Estimated by a model fitted to DFT

Task: estimate the estimated r2SCAN+rVV10 result for a film of NbGa3 (001) on PaIr3 (100).
Answer: ideal work of separation (W_sep) 4.08 J/m2

Q: What does estimated r2SCAN+rVV10 give for a film of PdCoO2 (01-15) on RuO2 (110)?
A: The ideal work of separation (W_sep) is 1.84 J/m2.

Q: What does estimated r2SCAN+rVV10 give for a film of Na (100) on Cu3Al (021)?
A: The ideal work of separation (W_sep) is 1.34 J/m2.

Task: estimate the estimated r2SCAN+rVV10 result for Fm-3m Na2S(111) on P63/mmc Sc2O2S(0001).
Answer: ideal work of separation (W_sep) 0.32 J/m2

Task: estimate the estimated r2SCAN+rVV10 result for a film of ZrMo2 (100) on ThN (111).
Answer: ideal work of separation (W_sep) 3.24 J/m2

Q: What does estimated r2SCAN+rVV10 give for a film of Co2AlSi2 (0001) on YSi (111)?
A: The ideal work of separation (W_sep) is 2.6 J/m2.

Q: What does estimated r2SCAN+rVV10 give for a film of RhSi (110) on HfN (100)?
A: The ideal work of separation (W_sep) is 2.37 J/m2.

Q: What does estimated r2SCAN+rVV10 give for a film of NiMnSb (111) on Cs2S (101) (remark: this method failed a lab check: work of separation)?
A: The ideal work of separation (W_sep) is 0.69 J/m2.